# Neural-network predictions (not simulated directly)

formula	method	free energy of grain boundary segregation [eV]
zirconium in molybdenum at 400 K	ML-r²SCAN	-0.7
titanium in iridium at 400 K	ML-r²SCAN	-0.2
nitrogen in cobalt at 600 K	ML-r²SCAN	-0.6
ruthenium in iridium at 650 K	ML-r²SCAN	-0.1
P in Ru at 900 K	ML-r²SCAN	-1.4
magnesium in cobalt at 600 K	ML-r²SCAN	-0.5
bromine in nickel at 600 K	ML-r²SCAN	-1.3
gold in ruthenium at 750 K	ML-r²SCAN	-0.7
Tc in Cu at 800 K	ML-r²SCAN	-0.3
Tl in Rh at 650 K	ML-r²SCAN	-0.8
bromine in iridium at 700 K	ML-r²SCAN	-1.8
oxygen in silver at 800 K	ML-r²SCAN	-0.3